Task: estimate the ML-r²SCAN result for monoclinic Cd3O2S (Cc).
Answer: hole mass 1.25 m_e